Estimates, from a fitted model

For each compound: ML-estimated bulk modulus K [GPa]; ML-estimated thermal conductivity κ [W m⁻¹ K⁻¹]; ML-estimated volume per atom [Å³]; ML-estimated Debye temperature [K]
Y<sub>0.71</sub>Er<sub>1.29</sub>Pt<sub>2</sub>O<sub>7</sub> (Fd-3m): 210, 4.29, 11.90, 400
NbSe: 142, 20.6, 17.61, 354
NiGe<sub>3</sub> (I4/mmm): 110, 30.1, 16.10, 351
Hf<sub>2</sub>Er<sub>2</sub>O<sub>7</sub>: 175, 1.82, 12.87, 458
SrCo<sub>2</sub>O<sub>4</sub>: 126, 5.1, 11.84, 418
Eu<sub>0.57</sub>Sr<sub>0.43</sub>Pd<sub>3</sub>B<sub>0.32</sub>: 126, 18.8, 17.15, 233
SrH2SeO5: 48.9, 1.40, 12.28, 345
Al(IrC)<sub>2</sub>: 235, 21.2, 11.43, 303
Zr<sub>2</sub>ScSi<sub>3</sub>: 127, 20.3, 17.79, 519
Co0.3Fe2.7N1.1: 173, 8.1, 10.33, 421
Na<sub>0.0565</sub>Li<sub>1.8275</sub>Ni<sub>0.0384</sub>O: 75, 6.3, 8.66, 832
LiAg2As0.24P2.76H2O10 (P-1): 47.4, 0.99, 11.80, 322
NH<sub>4</sub>P<sub>4</sub>O<sub>6</sub>Cl: 18.0, 1.92, 13.08, 292
RbMn<sub>4</sub>Fe<sub>6</sub>F<sub>21</sub>: 85, 2.48, 13.07, 395
NaEu(FeAs)<sub>4</sub>: 56, 2.22, 17.85, 259
LiGa<sub>2</sub>HAs<sub>2</sub>O<sub>8</sub> (P-1): 53, 2.20, 12.50, 373